Na2SrFeV2O8 in No. 7 | ML-r2SCAN+U | hole effective mass: 13 m_0
Tl2HfGaF6 in No. 148 | ML-r2SCAN | hole effective mass: 2.2 m_0
RbCa2Ga2Mo2F13 in No. 149 | ML-r2SCAN | hole effective mass: 8 m_0
CsCeMnWO6 in No. 160 | ML-r2SCAN+U | hole effective mass: 18 m_0
KLiInF5 in No. 15 | ML-r2SCAN | hole effective mass: 12 m_0
Rb7PaTl5F17 in No. 6 | ML-r2SCAN | hole effective mass: 4 m_0
Mg3Co2O6 in No. 15 | ML-r2SCAN+U | hole effective mass: 5 m_0
Ca4Sb3 in No. 55 | ML-r2SCAN+rVV10 | hole effective mass: 0.5 m_0
Si3H10C3SO2 in No. 166 | ML-r2SCAN+rVV10, averaged at 300 K | average effective mass of holes: 4 m_0
CsScZnTe3 in No. 13 | ML-r2SCAN+rVV10 | hole effective mass: 0.4 m_0
H6S10IBr in C2 | ML-r2SCAN+rVV10 | hole effective mass: 3.0 m_0
Sc2H3As3O9 in No. 62 | ML-r2SCAN | hole effective mass: 6 m_0